Estimates for ideal, clean interfaces

{"formula": "P3121 GaPO4(0001) on R-3m Cs2O(0001)", "xc": "surrogate r2SCAN+rVV10", "work of separation per unit area [J m⁻²]": 1.11}
{"formula": "cubic NiAl(110)/cubic TbHg(100)", "xc": "surrogate r2SCAN+rVV10", "work of separation per unit area [J m⁻²]": 2.63}
{"formula": "hcp Lu(0001)/cubic Laves phase YPt₂(110)", "xc": "surrogate r2SCAN+rVV10", "work of separation per unit area [J m⁻²]": 4}
{"formula": "TaN(10-11) [P-62m]/hexagonal MnSb(10-11)", "xc": "surrogate r2SCAN+rVV10", "work of separation per unit area [J m⁻²]": 2.14}
{"formula": "Ga(010)/orthorhombic perovskite-type LaScO₃(100)", "xc": "surrogate r2SCAN+rVV10", "remark": "this method failed a lab check: a work of adhesion's change between two substrates", "interface separation energy [J m⁻²]": 1.18}
{"formula": "P-6m2 ZrTe(11-20) on Fm-3m CaO(100)", "xc": "surrogate r2SCAN+rVV10", "remark": "this method failed a lab check: work of separation", "work of separation per unit area [J m⁻²]": 0.74}
{"formula": "P63/mmc Sm(0001) on Fm-3m TaN(100)", "xc": "surrogate r2SCAN+rVV10", "work of separation per unit area [J m⁻²]": 2.5}
{"formula": "zinc-blende ZnTe(110)/α-SrTa₂O₆(001)", "xc": "surrogate r2SCAN+rVV10", "work of separation per unit area [J m⁻²]": 0.45}
{"formula": "cubic RuAl(111)/cubic CdSe(111)A", "xc": "surrogate r2SCAN+rVV10", "remark": "this method failed a lab check: work of separation", "work of separation per unit area [J m⁻²]": 1.98}
{"formula": "antifluorite Rh₂P(110)/cubic Cu₃TaS₄(110)", "xc": "surrogate r2SCAN+rVV10", "remark": "this method failed a lab check: work of separation", "work of separation per unit area [J m⁻²]": 1.28}
{"formula": "hexagonal Ho(0001)/rhombohedral NaScO₂(10-14)", "xc": "surrogate r2SCAN+rVV10", "remark": "this method failed a lab check: work of separation", "work of separation per unit area [J m⁻²]": 1.21}
{"formula": "rhombohedral Ca₂Pt₃O₈(0001)/rhombohedral RbLaO₂(0001)", "xc": "surrogate r2SCAN+rVV10", "work of separation per unit area [J m⁻²]": 0.95}
{"formula": "monoclinic Pd₅B₂(100)/cubic YbHg(110)", "xc": "surrogate r2SCAN+rVV10", "work of separation per unit area [J m⁻²]": 3.34}
{"formula": "cubic YH₂(110)/bcc K(100)", "xc": "surrogate r2SCAN+rVV10", "work of separation per unit area [J m⁻²]": 0.63}
{"formula": "bcc Cs(110)/cubic TiW(100) [bcc (100)]", "xc": "surrogate r2SCAN+rVV10", "work of separation per unit area [J m⁻²]": 0.68}
{"formula": "P63/mmc Mg(10-11) on P-3m1 AgScSe2(10-10)", "xc": "surrogate r2SCAN+rVV10", "remark": "this method failed a lab check: work of separation", "work of separation per unit area [J m⁻²]": 1.29}
{"formula": "rhombohedral Ni₃Se₂(11-20)/NaCl-type ThGe(100)", "xc": "surrogate r2SCAN+rVV10", "work of separation per unit area [J m⁻²]": 2.94}
{"formula": "orthorhombic PtF₄(100)/rhombohedral Ga₂O₃(01-12)", "xc": "surrogate r2SCAN+rVV10", "work of separation per unit area [J m⁻²]": 1.26}
{"formula": "D03 Fe₃Si(110)/trigonal Ni₂In₃(10-10)", "xc": "surrogate r2SCAN+rVV10", "work of separation per unit area [J m⁻²]": 2.74}
{"formula": "Sc(0001)/Al-ended 211 MAX-type Nb₂AlC(0001)", "xc": "surrogate r2SCAN+rVV10", "remark": "this method has passed no lab check, and failed one on pairs that react", "interface separation energy [J m⁻²]": 3.32}
{"formula": "P42/mnm SnO2(100) on Cmcm CaPtO3(010)", "xc": "surrogate r2SCAN+rVV10", "work of separation per unit area [J m⁻²]": 1.65}
{"formula": "hexagonal Nb₄AlC₃(0001)/tetragonal YSi₂(001)", "xc": "surrogate r2SCAN+rVV10", "work of separation per unit area [J m⁻²]": 4.04}
{"formula": "cubic TbHg(100)/orthorhombic PtGe(001)", "xc": "surrogate r2SCAN+rVV10", "work of separation per unit area [J m⁻²]": 3.19}
{"formula": "hexagonal Ti(10-11)/anti-ThCr2Si2-type Gd₂BiO₂(001)", "xc": "surrogate r2SCAN+rVV10", "work of separation per unit area [J m⁻²]": 3.3}
{"formula": "I4/mmm Pa(110) on P63/mmc La(0001)", "xc": "surrogate r2SCAN+rVV10", "work of separation per unit area [J m⁻²]": 2.45}
{"formula": "Pm-3n Nb3Ge(110) on P-3m1 CaZn2P2(0001)", "xc": "surrogate r2SCAN+rVV10", "remark": "this method failed a lab check: work of separation", "work of separation per unit area [J m⁻²]": 3.16}
{"formula": "Mo(110)/SiC(110) (zinc blende type)", "xc": "surrogate r2SCAN+rVV10", "remark": "this method failed its lab check", "interface separation energy [J m⁻²]": 4.04}
{"formula": "Fm-3m Co(110) on R-3m PtCoO2(0001)", "xc": "surrogate r2SCAN+rVV10", "work of separation per unit area [J m⁻²]": 5.58}
{"formula": "monoclinic Pt₆Si₅(001)/orthorhombic Zn₂SnO₄(101) [spinel (111)]", "xc": "surrogate r2SCAN+rVV10", "remark": "this method failed a lab check: work of separation", "work of separation per unit area [J m⁻²]": 2.01}
{"formula": "orthorhombic Fe₃Al₂Si₄(001)/hexagonal Tm(10-10)", "xc": "surrogate r2SCAN+rVV10", "work of separation per unit area [J m⁻²]": 3.7}
{"formula": "cubic BAs(110)/orthorhombic SrHfO₃(001)", "xc": "surrogate r2SCAN+rVV10", "work of separation per unit area [J m⁻²]": 1.94}
{"formula": "cubic CuI(100)/orthorhombic FeSe₂(101)", "xc": "surrogate r2SCAN+rVV10", "work of separation per unit area [J m⁻²]": 0.54}